Machine-learning estimates, not calculations

Calculations on Ta_Al–Ti_Al in α-alumina with estimated HSE yield a complex binding energy ((Ta_Al-Ti_Al)^+2 from Ta_Al^+2 + Ti_Al^0, positive if bound) of 0.19 eV.
Calculations on Zn_Si–F_i in α-quartz silica with ML-estimated HSE yield a complex binding energy (neutral pair from neutral constituents, positive if bound) of 1.4 eV.